Learned estimates of DFT results for known or invented materials (not first-principles results):

## Ca2Hf3Se8 (C2/m, no. 12), hydrogen interstitial defect (H_i)
an ML model of the study of a defect (r²SCAN, against HSE06's band edges) results
remark: further charges may be stable
ΔEf of the defect at midgap under optimal growth conditions for its formation: 1.14 eV

## ZrO2(210) (polar orthorhombic hafnia type) with a Bi(0001) overlayer
ML-r²SCAN+rVV10 with HSE06 band edges results
n-type barrier height: 2.22 eV

## glassy hafnium silicon strontium oxide (Hf0.63Si0.28Sr0.09O1.91)
ML-r²SCAN+rVV10 results
remark: a learned potential made the glass
elastic modulus (E): 109 GPa

## BaCaBGa (Amm2)
ML-DFT (r2SCAN) results
ωp: 2.78 eV

## amorphous Ge32Sb11As15Te31Se11
ML-r²SCAN+D3 results
remark: a learned potential made the glass
formation energy: 0.04 eV/atom

## BaAc2Te4 (I-42d, no. 122)
ML-r²SCAN+rVV10 results
formation enthalpy: -1.99 eV/atom

## C10H10Br4 (P21/c, no. 14)
ML-r²SCAN and r²SCAN+rVV10 results
static dielectric constant κ: 4.14

## In (I4/mmm), dilute W solute
ML-DFT (r2SCAN) results
impurity solution energy relative to its pure element: 3.10 eV

## CaIn7GaNi3Ag (Cm, no. 8)
ML-DFT (r2SCAN) results
estimated energy gap: 0.00 eV

## Mg3O2Se (Cmc21), neutral Mg vacancy, Mg-rich
ML-r²SCAN+rVV10 results
formation enthalpy: 6.60 eV

## CsKCaSe2O6 (Amm2, no. 38), phosphorus-for-selenium substitution (P_Se)
ML-hybrid DFT (HSE06) results
remark: further charges may be stable
charge-state transition level (+/0) referenced to the VBM: 2.09 eV

## Al(111)/CuBSe2(101)
ML-r²SCAN+rVV10 with HSE06 band edges results
remark: this method failed a lab check
n-type barrier height: 1.57 eV

## LiPr2TlP4S14 (P-1, no. 2)
ML-G0W0 with spin-orbit coupling results
remark: 4f levels left out
estimated energy gap: 3.83 eV

## cubic C(110)/K2PdCl4(001) heterointerface
ML-r²SCAN+rVV10 with HSE06 band edges results
valence band lineup (C measured from K2PdCl4): -1.14 eV

## β-NaFeO2-structured MgSiN2(010) with a Cd(0001) overlayer
ML-r²SCAN+rVV10 with HSE06 band edges results
n-type barrier height: 2.78 eV

## Ca4LuSi2Sb3O15 (Cmmm, no. 65)
ML-hybrid DFT (HSE06) results
estimated energy gap: 2.56 eV

## CsBaHo2SiI5 (R-3m, no. 166)
ML-r²SCAN+D4 results
bulk elastic modulus: 17.4 GPa

## Th2S5 (Pbcn, no. 60)
ML-r²SCAN+rVV10 results
bulk elastic modulus: 100 GPa

## amorphous Si11Sb21Te68
ML-r²SCAN+rVV10 results
remark: a learned potential made the glass
elastic modulus (E): 18.8 GPa

## Hf2TaCo (P4/mmm, no. 123)
ML-DFT (r2SCAN) results
formation enthalpy: -0.10 eV/atom

## Sn(100)/CaNb2O6(100) junction
ML-r²SCAN+rVV10 results
remark: this method failed a lab check
separation work: 0.61 J/m^2

## 1L SnS2/ZrSiS
ML-r²SCAN+rVV10 results
ideal work of separation (unrelaxed): 0.24 J/m^2

## MgMnCr4Se8 (F-43m)
ML-hybrid DFT (HSE06) results
electronic dielectric constant: 8.3

## Ca7Cu3Ir7Rh (I4/mmm, no. 139), (110) facet
ML-DFT (r2SCAN) results
r2SCAN Ead(CO): -2.74 eV